Machine-learning estimates, not calculations

{"compound": "w-AlN", "system": "(As_N + Hᵢ) complex", "method": "ML-predicted HSE06 hybrid DFT", "binding energy Eb (positive means attraction) for (As_N-Hᵢ)³⁺ from As_N²⁺ + Hᵢ⁺ [eV]": -0.54}
{"compound": "4H-SiC", "system": "(Ga_C + S_Si) complex", "method": "surrogate HSE06 hybrid DFT", "binding energy Eb (positive means attraction) for (Ga_C-S_Si)⁰ from Ga_C⁻ + S_Si⁺ [eV]": 1.72}
{"compound": "monoclinic HfO₂", "space_group": "P2₁/c", "system": "(Br_O + Cᵢ) complex", "method": "ML-estimated HSE06 hybrid DFT", "binding energy Eb (positive means attraction) for (Br_O-Cᵢ)⁻ from Br_O⁺ + Cᵢ²⁻ [eV]": 1.06}
{"compound": "α-quartz SiO₂", "space_group": "P3₂21", "system": "(Be_Si + Y_Si) complex", "method": "ML-estimated HSE06 hybrid DFT", "binding energy Eb (positive means attraction) for Fermi energy at the conduction band edge [eV]": -1.65}